Estimated by a model fitted to DFT

ML-r2SCAN+rVV10 run on P63/mmc Co(0001) on P63/mmc BaAgP(11-20) (remark: this method failed a lab check: work of separation) finished: work of separation = 2.16 J m-2